AgSe$_6$Ti$_3$ [R$\bar{3}$] by ML-r2SCAN => g(E$_F$) 0.454 per eV per atom
Ga$_8$Mn$_4$Sc [I4/mmm] by ML-r2SCAN => g(E$_F$) 0.406 per eV per atom
Sc6Ir7Mn16 [Fm-3m] by ML-r2SCAN => g(E$_F$) 0.600 per eV per atom
GeMnTi$_6$ [P$\bar{4}$] by ML-r2SCAN => g(E$_F$) 0.85 per eV per atom
CaYSb4 [Cmmm] by ML-r2SCAN+rVV10 => g(E$_F$) 0.299 per eV per atom
Sc$_2$Ta$_3$ [I4/mmm] by ML-r2SCAN => g(E$_F$) 1.06 per eV per atom
Au7SnBa2 [I4/mmm] by ML-r2SCAN => g(E$_F$) 0.320 per eV per atom
CoIrTaZn [F$\bar{4}$3m] by ML-r2SCAN => g(E$_F$) 0.283 per eV per atom